Estimates for ideal, clean interfaces

surrogate r2SCAN+rVV10 gives trigonal Sc2C(0001) on top of double perovskite Ca3WO6(10-1) (remark: this method failed a lab check: work of separation) a work of separation per unit area of 2.6 J/m2.
surrogate r2SCAN+rVV10 predicts that hexagonal Cr2AlC(0001) on top of orthorhombic Ti3B4(001) has a work of separation per unit area of 4 J/m2.